Surrogate-model predictions

{"formula": "tetragonal In(110)/cubic Tl2PtCl6(110) junction", "xc": "ML-predicted r2SCAN+rVV10", "remark": "this method failed a lab check: work of separation", "work of separation [J/m2]": 0.47}
{"formula": "La(001) on Ta-ended Ta2AlC(0001) (211 MAX structure)", "xc": "ML-predicted r2SCAN+rVV10", "remark": "this method has passed no lab check, and failed one on pairs that react", "work of separation [J/m2]": 2.9}
{"formula": "Cr(110) on top of Al-terminated aluminium diboride-structured AlB2(0001)", "xc": "ML-predicted r2SCAN+rVV10", "remark": "this method has passed no lab check, and failed one on pairs that react", "work of separation [J/m2]": 4.19}
{"formula": "Be(0001) on top of cuprite-structured Cu2O(111)", "xc": "ML-predicted r2SCAN+rVV10", "remark": "this method failed a lab check: a work of adhesion's change between two substrates", "work of separation [J/m2]": 2.95}
{"formula": "hexagonal SrAg5(0001)/rhombohedral CdCl2(0001) junction", "xc": "ML-predicted r2SCAN+rVV10", "remark": "this method failed a lab check: work of separation", "work of separation [J/m2]": 0.4}
{"formula": "Ba(110) on top of O-terminated delafossite-structured PtCoO2(0001)", "xc": "ML-predicted r2SCAN+rVV10", "remark": "this method has passed no lab check, and failed one on pairs that react", "work of separation [J/m2]": 4.25}
{"formula": "Ir(001) on SiO2(110) (rutile structure)", "xc": "ML-predicted r2SCAN+rVV10", "remark": "this method failed a lab check: a work of adhesion's change between two substrates", "work of separation [J/m2]": 0.92}
{"formula": "cubic Be2C(111)/tetragonal ZnSiAs2(110) junction", "xc": "ML-predicted r2SCAN+rVV10", "work of separation [J/m2]": 0.54}
{"formula": "Fm-3m Co(111) on Pm-3n V3Sb(100)", "xc": "ML-predicted r2SCAN+rVV10", "work of separation [J/m2]": 4}
{"formula": "P63/mmc Ti2InN(0001) on P-6m2 TaN(10-11)", "xc": "ML-predicted r2SCAN+rVV10", "work of separation [J/m2]": 4.47}
{"formula": "Fd-3m LaRh2(110) on P-421m BaTe3(001)", "xc": "ML-predicted r2SCAN+rVV10", "remark": "this method failed a lab check: work of separation", "work of separation [J/m2]": 2.03}
{"formula": "cubic Li(110)/cubic TmAu(111) junction", "xc": "ML-predicted r2SCAN+rVV10", "work of separation [J/m2]": 1.67}
{"formula": "Pm-3m BaMoO3(100) on Fm-3m BaS(100)", "xc": "ML-predicted r2SCAN+rVV10", "remark": "this method failed a lab check: work of separation", "work of separation [J/m2]": 0.95}
{"formula": "Ag(001) on top of wolframite-structured ZnWO4(010)", "xc": "ML-predicted r2SCAN+rVV10", "remark": "this method failed a lab check: a work of adhesion's change between two substrates", "work of separation [J/m2]": 0.69}
{"formula": "cubic LaS(100)/tetragonal V3B2(100) junction", "xc": "ML-predicted r2SCAN+rVV10", "work of separation [J/m2]": 2.41}
{"formula": "orthorhombic YSi(111)/orthorhombic SrRuO3(010) junction", "xc": "ML-predicted r2SCAN+rVV10", "work of separation [J/m2]": 4.43}
{"formula": "trigonal Ta2C(0001)/tetragonal InBi(102) junction", "xc": "ML-predicted r2SCAN+rVV10", "work of separation [J/m2]": 2.38}
{"formula": "cubic LaSe(100)/tetragonal ThOTe(001) junction", "xc": "ML-predicted r2SCAN+rVV10", "remark": "this method failed a lab check: work of separation", "work of separation [J/m2]": 0.93}
{"formula": "cubic Ni(111)/trigonal La2O2S(0001) junction", "xc": "ML-predicted r2SCAN+rVV10", "remark": "this method failed a lab check: work of separation", "work of separation [J/m2]": 1.26}
{"formula": "tetragonal Hf2Si(001)/tetragonal BaHfN2(001) junction", "xc": "ML-predicted r2SCAN+rVV10", "remark": "this method failed a lab check: work of separation", "work of separation [J/m2]": 0.91}
{"formula": "Fm-3m CaS(100) on F-43m SiGe(110)", "xc": "ML-predicted r2SCAN+rVV10", "work of separation [J/m2]": 0.53}
{"formula": "tetragonal V5Si3(100)/tetragonal TeO2(101) junction", "xc": "ML-predicted r2SCAN+rVV10", "remark": "this method failed a lab check: work of separation", "work of separation [J/m2]": 4.23}
{"formula": "hexagonal Nb5N6(0001)/hexagonal MoSe2(0001) junction", "xc": "ML-predicted r2SCAN+rVV10", "remark": "this method failed a lab check: work of separation", "work of separation [J/m2]": 1.48}
{"formula": "P4/mmm MnGa(001) on Fd-3m LuRh2(111)", "xc": "ML-predicted r2SCAN+rVV10", "work of separation [J/m2]": 4.13}